Estimated by a model fitted to DFT

* 4H-silicon carbide (#186), N-Cl pair (N_C–Cl_C): ML-estimated HSE06 (remark: shallow levels aren't counted) transition level ε(+/0) measured from the VBM 2.3 eV
* monoclinic HfO2 (P21/c), interstitial Fe next to interstitial O: ML-HSE06 binding energy of the complex (> 0 is attractive) for Fermi level at the host's own trapped hole's level -1.36 eV